Machine-learning estimates for known or invented materials

* Nb2InNa3O8 (I4/m, no. 87): ML-DFT-r2SCAN valence-band separation Ev1 − Ev2 0.002 eV
* Ag2SiS3 (Cc, no. 9): ML-DFT-r2SCAN valence-band separation Ev1 − Ev2 0.126 eV